Machine-learning estimates, not calculations

When K on Al's site next to interstitial Fe in α-Al2O3 (R-3c) is calculated with ML-DFT-HSE06 (remark: shallow levels aren't counted), the E(-/2-) - E_VBM is 5.94 eV.

When a lithium–niobium defect pair (Li(Zr)–Nb(Zr)) in monoclinic zirconia is calculated with ML-DFT-HSE06 (remark: shallow levels aren't counted), the E(3-/4-) - E_VBM is 5.07 eV.

When an aluminum–gallium defect pair (Al(Si)–Ga(Si)) in diamond cubic silicon (Fd-3m) is calculated with ML-estimated DFT-HSE06 (remark: shallow levels aren't counted), the E(0/-) - E_VBM is 0.41 eV.

We ran ML-estimated DFT-HSE06 on a bismuth–vacancy defect pair (Bi(Si)–V(Si)) in 4H-silicon carbide (remark: shallow levels aren't counted) and found that its E(+/0) - E_VBM is 0.64 eV.

When a calcium–cobalt defect pair (Ca(Hf)–Co(i)) in monoclinic hafnium oxide (P21/c) is calculated with estimated DFT-HSE06 (remark: shallow levels aren't counted), the E(2+/+) - E_VBM is 0.17 eV.